Surrogate-model predictions

When orthorhombic zirconium pentatelluride (010)/hexagonal tantalum disilicide (101̄0) is calculated with estimated r2SCAN+rVV10, the work per unit area to separate the interface into two free surfaces is 1.3 J m⁻².

When tetragonal tantalum dioxide (100)/B2 TbZn (110) is calculated with estimated r2SCAN+rVV10, the work per unit area to separate the interface into two free surfaces is 2.1 J m⁻².

We ran estimated r2SCAN+rVV10 on tetragonal strontium disulfide (112)/tetragonal barium calcium tungstate (112) and found that its work per unit area to separate the interface into two free surfaces is 1.3 J m⁻².

When cubic Ni₃Ge (110)/hexagonal dihafnium sulfide (0001) is calculated with estimated r2SCAN+rVV10, the work per unit area to separate the interface into two free surfaces is 5.2 J m⁻².

When body-centered cubic potassium (110)/ε-GaSe (0001) is calculated with estimated r2SCAN+rVV10 (remark: this method failed a lab check: work of separation), the work per unit area to separate the interface into two free surfaces is 0.5 J m⁻².

When tetragonal tetrapalladium sulfide (110)/FeB-type zirconium monogermanide (010) is calculated with estimated r2SCAN+rVV10, the work per unit area to separate the interface into two free surfaces is 4.3 J m⁻².

When Pm-3m YPd3(110) on P63/mmc InGaO3(11-20) is calculated with estimated r2SCAN+rVV10 (remark: this method failed a lab check: work of separation), the work per unit area to separate the interface into two free surfaces is 2.6 J m⁻².

We ran estimated r2SCAN+rVV10 on cubic SrTl (110)/tetragonal chromium dioxide (101) and found that its work per unit area to separate the interface into two free surfaces is 2.3 J m⁻².

When cubic titanium nickel tin (110)/trigonal silica (101̄1) is calculated with estimated r2SCAN+rVV10, the work per unit area to separate the interface into two free surfaces is 2.4 J m⁻².

We ran estimated r2SCAN+rVV10 on face-centered cubic platinum (110)/full-Heusler Co₂FeAl (100) and found that its work per unit area to separate the interface into two free surfaces is 4.7 J m⁻².

When bcc chromium (100)/tetragonal trinickel phosphide (100) is calculated with estimated r2SCAN+rVV10, the work per unit area to separate the interface into two free surfaces is 3.9 J m⁻².

We ran estimated r2SCAN+rVV10 on face-centered cubic silver (100)/hexagonal magnesium (101̄1) and found that its work per unit area to separate the interface into two free surfaces is 2 J m⁻².

We ran estimated r2SCAN+rVV10 on hexagonal Ta₂GaC (0001)/rhombohedral lanthanum aluminate (0001) (remark: this method failed a lab check: work of separation) and found that its work per unit area to separate the interface into two free surfaces is 1.3 J m⁻².

We ran estimated r2SCAN+rVV10 on hexagonal NbAu₂ (112̄0)/C49 zirconium disilicide (021) and found that its work per unit area to separate the interface into two free surfaces is 3.3 J m⁻².

We ran estimated r2SCAN+rVV10 on cubic TiRu (100)/tetragonal diplatinum silicide (101) and found that its work per unit area to separate the interface into two free surfaces is 4.1 J m⁻².

We ran estimated r2SCAN+rVV10 on Al(111) on Mo2N(100) (anti-anatase structure) (remark: this method has passed no lab check, and failed one on pairs that react) and found that its reversible work per unit area to separate the interface into two free surfaces is 2.8 J m⁻².